Calculated results with some random noise added

| compound | system | method | binding energy E<sub>b</sub> (neutral defects, isolated defects minus complex) [eV] |
|---|---|---|---|
| ferroelectric orthorhombic HfO<sub>2</sub> | N<sub>O</sub>-Al<sub>Hf</sub> pair | approximate HSE06 | 1.51 |